Estimated by a model fitted to DFT

With ML-estimated r2SCAN+rVV10, we obtain for P-6m2 WC(10-10) on I4/mcm KInTe2(100) (remark: this method failed a lab check: work of separation) a work of separation of 0.7 J/m².
With ML-estimated r2SCAN+rVV10, we obtain for R-3m Al4C3(0001) on Fm-3m NaBr(100) a work of separation of 0.3 J/m².
With ML-estimated r2SCAN+rVV10, we obtain for BaNb7O9(001) with a Ti2AlC(0001) overlayer a work of separation of 2.5 J/m².
With ML-estimated r2SCAN+rVV10, we obtain for Pt(111) on top of B-ended VB2(0001) (aluminium diboride type) (remark: this method has passed no lab check, and failed one on pairs that react) a work of separation of 3.8 J/m².
Calculations on I4/mmm Pa(110) on I4/mcm Mo5Si3(101) with ML-estimated r2SCAN+rVV10 yield a work of separation of 4.3 J/m².
Calculations on Pnnm CrB4(100) on Pm-3m LaMg(110) with ML-estimated r2SCAN+rVV10 yield a work of separation of 3.7 J/m².
Calculations on Sr2Sn(001) with a TaP(101) overlayer with ML-estimated r2SCAN+rVV10 (remark: this method failed a lab check: work of separation) yield a work of separation of 1.8 J/m².
With ML-estimated r2SCAN+rVV10, we obtain for SiC2N4(100) with a V(100) overlayer (remark: this method failed a lab check: work of separation) a work of separation of 2.9 J/m².
Calculations on Bi2Ti4O11(100) with a ZrSi2(001) overlayer with ML-estimated r2SCAN+rVV10 (remark: this method failed a lab check: work of separation) yield a work of separation of 1 J/m².
With ML-estimated r2SCAN+rVV10, we obtain for YGa2(0001) with a MnPd(110) overlayer a work of separation of 2.9 J/m².
Calculations on I4/m Zr5Te4(100) on Fm-3m Ir(110) with ML-estimated r2SCAN+rVV10 yield a work of separation of 3.7 J/m².
With ML-estimated r2SCAN+rVV10, we obtain for LiCoO2(10-14) with a CdGeAs2(110) overlayer a work of separation of 0.9 J/m².
With ML-estimated r2SCAN+rVV10, we obtain for rhombohedral MoS2(0001) with an YScO3(100) overlayer a work of separation of 0.4 J/m².
Calculations on PtAs2(110) with a RuAs2(010) overlayer with ML-estimated r2SCAN+rVV10 yield a work of separation of 1.6 J/m².
Calculations on hexagonal CdSe(11-20) with a Mo5Ge3(110) overlayer with ML-estimated r2SCAN+rVV10 (remark: this method failed a lab check: work of separation) yield a work of separation of 1.6 J/m².
Calculations on RbHoSe2(0001) with a Zr5Al3C(0001) overlayer with ML-estimated r2SCAN+rVV10 (remark: this method failed a lab check: work of separation) yield a work of separation of 0.9 J/m².
With ML-estimated r2SCAN+rVV10, we obtain for Nb3S4(10-10) with a TaP(001) overlayer a work of separation of 3.2 J/m².
With ML-estimated r2SCAN+rVV10, we obtain for BiOCl(001) with a RuO2(110) overlayer (remark: this method failed a lab check: work of separation) a work of separation of 0.4 J/m².
Calculations on Fd-3m LuRh2(110) on P2/c InTaO4(010) with ML-estimated r2SCAN+rVV10 (remark: this method failed a lab check: work of separation) yield a work of separation of 2.2 J/m².
Calculations on As2Te3(100) with a ZrTe(11-20) overlayer with ML-estimated r2SCAN+rVV10 (remark: this method failed a lab check: work of separation) yield a work of separation of 1.1 J/m².
With ML-estimated r2SCAN+rVV10, we obtain for Os(0001) on top of PdSi(111) (MnP type) (remark: this method has passed no lab check, and failed one on pairs that react) a work of separation of 4 J/m².
Calculations on CuAlTe2(110) with a Cu2SnTe3(010) overlayer with ML-estimated r2SCAN+rVV10 (remark: this method failed a lab check: work of separation) yield a work of separation of 0.9 J/m².
Calculations on Cs(111) with a ZrB2(10-11) overlayer with ML-estimated r2SCAN+rVV10 yield a work of separation of 0.7 J/m².
With ML-estimated r2SCAN+rVV10, we obtain for ScAl3(111) with a LaPb3(111) overlayer a work of separation of 1.6 J/m².
Calculations on Ag(111) with an YbHg(100) overlayer with ML-estimated r2SCAN+rVV10 yield a work of separation of 2.2 J/m².
With ML-estimated r2SCAN+rVV10, we obtain for Ca4As2O(001) with a ZrN(100) overlayer (remark: this method failed a lab check: work of separation) a work of separation of 0.9 J/m².
With ML-estimated r2SCAN+rVV10, we obtain for Im-3m Li(100) on Pnma PtSi(100) a work of separation of 2.5 J/m².
With ML-estimated r2SCAN+rVV10, we obtain for BaTe3(001) with an α-W(110) overlayer (remark: this method failed a lab check: work of separation) a work of separation of 2.3 J/m².
Calculations on P63/mmc Tb(10-10) on Pm-3m SrMg(100) with ML-estimated r2SCAN+rVV10 yield a work of separation of 1.8 J/m².
Calculations on KSmS2(10-14) with a HoS(100) overlayer with ML-estimated r2SCAN+rVV10 (remark: this method failed a lab check: work of separation) yield a work of separation of 0.8 J/m².
Calculations on Pm-3m SrMg(100) on Fd-3m Ge(111) with ML-estimated r2SCAN+rVV10 (remark: this method failed a lab check: work of separation) yield a work of separation of 2.1 J/m².
With ML-estimated r2SCAN+rVV10, we obtain for Cc Cu2SiSe3(010) on R-3m RbTmS2(0001) a work of separation of 0.3 J/m².